Surrogate-model predictions

{"formula": "litharge-type SnO", "case": "nearest-neighbour pair of one N atom in place of a host O atom and substitutional P on the O site", "xc": "ML-predicted HSE06", "remark": "shallow levels aren't counted", "transition level above valence band (0/-1) [eV]": 0.33}
{"formula": "wurtzite ZnO", "case": "substitutional Cu on the Zn sublattice next to interstitial Fe", "xc": "surrogate HSE06", "binding energy (positive if they attract) (between neutral defects) [eV]": 1.11}
{"formula": "bixbyite In2O3", "sg": "Ia-3", "case": "one Ti atom in place of a host In atom and a single Cu atom replacing In side by side", "xc": "surrogate HSE06", "pair binding energy for a Fermi level at the conduction band's bottom [eV]": 0.91}
{"formula": "monoclinic HfO2", "case": "Sn substituting for Hf in the first coordination shell of As substituting for Hf", "xc": "ML-predicted HSE06", "remark": "shallow levels aren't counted", "distance of the -1/-3 level below the conduction band [eV]": 1.08}
{"formula": "InP", "sg": "F-43m", "case": "C_P bound to a nearest-neighbour P vacancy in the 0 charge state, zinc-blende", "xc": "ML-predicted r2SCAN", "migration barrier [eV]": 2.26}
{"formula": "tetragonal SrTiO3", "case": "Fe on the Ti sublattice adjacent to a single Be atom replacing Ti", "xc": "ML-predicted HSE06", "binding energy of the complex formed via Be_Ti(-2) + Fe_Ti(0) → Be_Ti–Fe_Ti(-2) [eV]": 0.08}
{"formula": "In0.5Ga0.5As, with In and Ga in alternate (001) planes (the real alloy is mostly random)", "case": "complex of the Ga vacancy and a Cl atom at an interstitial site", "xc": "ML-estimated HSE06", "remark": "shallow levels aren't counted", "0/-1 thermodynamic level below the CBM [eV]": 0.44}
{"formula": "SiC", "case": "Ca_Si-V_Si pair with charge +2, 3C", "xc": "ML-r2SCAN", "activation energy for migration [eV]": 5.58}
{"formula": "α-CaF2", "case": "nearest-neighbor pair of tungsten at a calcium site and niobium substituting for calcium", "xc": "ML-predicted HSE06", "remark": "shallow levels aren't counted", "thermodynamic charge transition level (+1/0) from the valence band [eV]": 6.92}
{"formula": "wurtzite GaN", "sg": "P63mc", "case": "Fe-on-Ga substitution with substitutional Mn on the Ga site as its nearest neighbour", "xc": "surrogate HSE06", "binding energy (positive if they attract) (Fe_Ga(0) + Mn_Ga(-1) → Fe_Ga–Mn_Ga(-1)) [eV]": 0.22}
{"formula": "SnO2", "sg": "P42/mnm", "case": "vacancy-mediated Y diffusion, rutile, on Sn's site, paired with a vacancy of Sn, charge -5", "xc": "estimated r2SCAN", "energy barrier for diffusion (excluding formation) [eV]": 2.72}
{"formula": "alpha-quartz SiO2", "sg": "P3221", "case": "N_O-Y_Si pair", "xc": "estimated HSE06", "remark": "shallow levels aren't counted", "ε(+2/+1) − E_V [eV]": 1.33}
{"formula": "diamond", "case": "Se on C's site next to interstitial Co", "xc": "estimated HSE06", "binding energy for all-neutral constituents [eV]": 1.59}
{"formula": "rhombohedral perovskite LaAlO3", "case": "nearest-neighbour pair of substitutional Y on the La site and a single Ta atom replacing La", "xc": "estimated HSE06", "remark": "shallow levels aren't counted", "transition level below conduction band (-1/-2) [eV]": 0.14}
{"formula": "α-Al2O3", "case": "Mg on Al's site next to Te on O's site", "xc": "ML-predicted HSE06", "remark": "shallow levels aren't counted", "thermodynamic charge transition level (+5/+3) from the valence band [eV]": 0.39}
{"formula": "wurtzite BeO", "case": "S atom at an interstitial site carrying total charge +2", "xc": "ML-predicted r2SCAN", "migration barrier [eV]": 1.9}
{"formula": "B3 AlAs", "case": "complex of beryllium at an aluminum site and zirconium in place of one aluminum atom", "xc": "ML-estimated HSE06", "defect-pair binding energy for Be_Al(-1) + Zr_Al(+1) → Be_Al–Zr_Al(0) [eV]": 0.43}
{"formula": "germanium", "case": "In_Ge-N_i complex", "xc": "estimated HSE06", "fixed-charge binding energy (q = 0) [eV]": 0.75}
{"formula": "wurtzite AlN", "case": "Be on Al's site next to interstitial N", "xc": "ML-HSE06", "binding energy (positive if they attract) (Be_Al(-1) + N_i(0) → Be_Al–N_i(-1)) [eV]": 0.94}
{"formula": "α-quartz GeO2", "sg": "P3121", "case": "H interstitial as a nearest neighbour of C substituting for O", "xc": "surrogate HSE06", "remark": "shallow levels aren't counted", "thermodynamic 0/-1 level above the valence band [eV]": 3.76}
{"formula": "CdTe", "sg": "F-43m", "case": "mobile interstitial Br, q = +1, zinc-blende", "xc": "ML-predicted r2SCAN", "migration barrier [eV]": 0.59}
{"formula": "HfZrO4", "sg": "Pc", "case": "1NN complex of substitutional Be on the Zr site with N occupying one O site, an ordered alloy", "xc": "ML-HSE06", "binding energy for Be_Zr(-1) + N_O(+3) → Be_Zr–N_O(+2) [eV]": 3.83}
{"formula": "TaC", "case": "Nb substituting C and migrating via a C vacancy, rock-salt", "xc": "estimated r2SCAN", "rate-limiting migration barrier [eV]": 4.23}
{"formula": "crystalline InGaZnO4, with Ga and Zn ordered in rows", "case": "Al on Ga's site next to Zn on O's site", "xc": "ML-HSE06", "binding energy at E_F = the valence band's top [eV]": 0.28}